Surrogate-model predictions

| Compound | Theory | Remark | Ideal work of separation [J m⁻²] |
|---|---|---|---|
| Pm-3m ScPt3(100) on P6/mmm HfB2(0001) | ML-estimated r2SCAN+rVV10 | - | 6.4 |
| Pm-3m LaMg(110) on Pm-3m ScF3(110) | ML-estimated r2SCAN+rVV10 | this method failed a lab check: work of separation | 1.2 |
| Fm-3m Cs2ZrCl6(110) on R-3m RbTmO2(10-14) | ML-estimated r2SCAN+rVV10 | - | 0.33 |
| hexagonal CdS(11-20) on a cubic PbS(111) substrate | ML-estimated r2SCAN+rVV10 | - | 0.4 |
| hexagonal WSe2(0001) on a trigonal Ag2BaS2(0001) substrate | ML-estimated r2SCAN+rVV10 | - | 0.5 |
| tetragonal Zr2Si(001) on a cubic RhSi(100) substrate | ML-estimated r2SCAN+rVV10 | - | 4.12 |
| cubic DyH2(111) on a bcc Li(110) substrate | ML-estimated r2SCAN+rVV10 | - | 0.98 |
| orthorhombic Ni3B(011) on an orthorhombic Ca2Ge(011) substrate | ML-estimated r2SCAN+rVV10 | this method failed a lab check: work of separation | 2.69 |